GdHo3Bi3IrO16 (space group C2/m), (111) surface by ML-r2SCAN meta-GGA → work function 5.7 eV
amorphous Si40Co21Ti22Al17 oxide by ML-r2SCAN meta-GGA (remark: a learned potential made the glass) → static relative permittivity 8
Cs3Gd(PO4)2 (space group P2_1, monoclinic), chlorine incorporated on the oxygen sublattice (Cl_O) by ML-r2SCAN with HSE06 band edges (remark: further charges may be stable) → (0/-1) thermodynamic transition level above the valence band edge 4.0 eV
Ca2AgAu3Ga4 (space group P-4m2), (001) surface by ML-GGA-PBEsol → work function 3.4 eV